| crystal | symmetry | case | method | remark | result |
|---|---|---|---|---|---|
| P-3m1 HfSe2(0001) on R-3m Ge4As2Te7(0001) | - | - | ML-r2SCAN+rVV10 with HSE06 band edges | - | barrier height for holes going from HfSe2 to Ge4As2Te7 -0.94 eV |
| BSc7O4 | R3m | - | ML-r²SCAN | - | shear modulus 64 GPa |
| MgSeO4·H2O | C2/c | - | ML-r2SCAN+U and HSE06 | - | static k value 5.75 |
| amorphous Sb64Y36 oxynitride with 39% N | - | - | ML-r²SCAN | a learned potential made the glass | energy of formation per atom -1.68 eV/atom |
| MoTl2RbBr8 | Cm | - | ML-r2SCAN+U+rVV10 | - | conduction-band effective mass 1.73 m_e |
| Li4P2O7 (tetralithium pyrophosphate) | P-1 | (01-2)-oriented surface | ML-r²SCAN | - | IP 6.76 eV |
| a-Ga–Si–As (7 at.% Ga, 21 at.% Si and 72 at.% As) | - | - | ML-r2SCAN+D3 | a learned potential made the glass | energy of formation per atom -0.19 eV/atom |
| MgAl2O4 (magnesium aluminum oxide) | Pnma | Li incorporated on the Mg sublattice | ML-HSE | further charges may be stable | transition level ε(−/0) measured from the VBM 0.55 eV |
| ErLi6Na3B3O15 | Pmc2_1 | - | ML-r2SCAN+U | - | ΔHf -2.19 eV/atom |
| Pt4MgPdMn2 | R-3m | - | ML-r²SCAN | - | predicted band gap Eg 0.00 eV |
| Y2SeF4 | P-3 | - | ML-r²SCAN | - | predicted band gap Eg 3.47 eV |
| Mo(110) coating on LaScO3(010) | - | - | ML-r2SCAN+rVV10 with HSE06 band edges | - | barrier height ΦBn 2.29 eV |
| double-layer Ti5P2Te4 | - | - | ML-r2SCAN+rVV10 | this method failed a lab check | work of separation W_sep 0.379 J/m² |
| ZnO(0001) covered by Au5Sn | - | - | ML-r²SCAN | - | interfacial energy σ 0.51 J/m² |
| CsHI4 | P-1 | - | ML-r2SCAN+rVV10 | - | conduction-band effective mass 0.79 m_e |
| C2H8N10O4 | P2_1/c | - | ML-r2SCAN+rVV10 | - | conduction-band effective mass 10.6 m_e |